# Surrogate-model predictions for possibly hypothetical materials (not simulated directly)

Calculations on β-AlIn0.5Ga0.5O3/β-In0.25Ga1.75O3 on β-Al0.75In0.25GaO3(010) with an ML model of a dielectric-dependent hybrid + spin-orbit coupling (remark: this method failed a lab check) yield an electron barrier from the first layer into the second of -0.27 eV.

With an ML model of a dielectric-dependent hybrid + spin-orbit coupling, we obtain for Sr0.5Ca0.5Zr0.75Hf0.25O3/SrHf0.25Ge0.75O3 on NaTa0.5Sb0.5O3(001) (remark: this method failed a lab check) an electron barrier from the first layer into the second of -1.03 eV.

Calculations on SrZr0.5Sn0.5O3/KTaO3 on KTaO3(001) with an ML model of a dielectric-dependent hybrid + spin-orbit coupling (remark: this method failed a lab check) yield an electron barrier from the first layer into the second of -2.66 eV.

Calculations on the K₀.₅Ag₀.₅Nb₀.₅Sb₀.₅O₃/LaAlₓY₁₋ₓO₃ (x = 0.5) interface (substrate: LaScO₃(001)) with an ML model of a dielectric-dependent hybrid + spin-orbit coupling (remark: this method failed a lab check) yield an electron barrier from the first layer into the second of 2.67 eV.

Calculations on the β-(AlₓGa₁₋ₓ)₂O₃ (x = 0.375)/β-Al₁.₂₅In₀.₅Ga₀.₂₅O₃ interface (substrate: β-In₀.₅Ga₁.₅O₃(001)) with an ML model of a dielectric-dependent hybrid + spin-orbit coupling (remark: this method failed a lab check) yield an electron barrier from the first layer into the second of -0.01 eV.

Calculations on PbZr0.25Ge0.75O3/NaSbO3 on SrTiO3(001) with an ML model of a dielectric-dependent hybrid + spin-orbit coupling (remark: this method failed a lab check) yield an electron barrier from the first layer into the second of -1.43 eV.

With an ML model of a dielectric-dependent hybrid + spin-orbit coupling, we obtain for SrSn0.5Ti0.5O3/KTaO3 on Ba0.5Sr0.5TiO3(001) (remark: this method failed a lab check) an electron barrier from the first layer into the second of -1.33 eV.

With an ML model of a dielectric-dependent hybrid + spin-orbit coupling, we obtain for the β-(AlₓGa₁₋ₓ)₂O₃ (x = 0.375)/β-LuₓIn₁₋ₓGaO₃ (x = 0.75) interface (substrate: β-AlGaO₃(001)) (remark: this method failed a lab check) an electron barrier from the first layer into the second of -0.37 eV.

With an ML model of a dielectric-dependent hybrid + spin-orbit coupling, we obtain for the PbHfₓTi₁₋ₓO₃ (x = 0.5)/KTaO₃ interface (substrate: Ba₀.₅Sr₀.₅HfO₃(001)) (remark: this method failed a lab check) an electron barrier from the first layer into the second of -0.37 eV.

With an ML model of a dielectric-dependent hybrid + spin-orbit coupling, we obtain for the SrZrO₃/K₀.₅Na₀.₅Ta₀.₅Nb₀.₅O₃ interface (substrate: SrZrO₃(001)) (remark: this method failed a lab check) an electron barrier from the first layer into the second of -2.13 eV.

With an ML model of a dielectric-dependent hybrid + spin-orbit coupling, we obtain for Sr0.5Ca0.5HfO3/KTaO3 on LaSc0.5In0.5O3(001) (remark: this method failed a lab check) an electron barrier from the first layer into the second of -2.44 eV.

With an ML model of a dielectric-dependent hybrid + spin-orbit coupling, we obtain for the La₀.₅Bi₀.₅Al₀.₂₅Sc₀.₇₅O₃/SrₓCa₁₋ₓSnO₃ (x = 0.5) interface (substrate: AgNbO₃(001)) (remark: this method failed a lab check) an electron barrier from the first layer into the second of -0.46 eV.

With an ML model of a dielectric-dependent hybrid + spin-orbit coupling, we obtain for the β-AlInₓGa₁₋ₓO₃ (x = 0.25)/β-AlLuO₃ interface (substrate: β-Al₀.₇₅Ga₁.₂₅O₃(010)) (remark: this method failed a lab check) an electron barrier from the first layer into the second of 1.62 eV.

Calculations on the β-(AlₓGa₁₋ₓ)₂O₃ (x = 0.75)/β-AlInₓGa₁₋ₓO₃ (x = 0.25) interface (substrate: β-Al₁.₂₅Ga₀.₇₅O₃(2̄01)) with an ML model of a dielectric-dependent hybrid + spin-orbit coupling (remark: this method failed a lab check) yield an electron barrier from the first layer into the second of -0.70 eV.

With an ML model of a dielectric-dependent hybrid + spin-orbit coupling, we obtain for the BiScO₃/KNbO₃ interface (substrate: KTa₀.₅Sb₀.₅O₃(001)) (remark: this method failed a lab check) an electron barrier from the first layer into the second of -1.28 eV.

With an ML model of a dielectric-dependent hybrid + spin-orbit coupling, we obtain for β-AlGaO3/β-Al0.75Ga1.25O3 on β-Al1.5In0.5O3(010) (remark: this method failed a lab check) an electron barrier from the first layer into the second of -0.32 eV.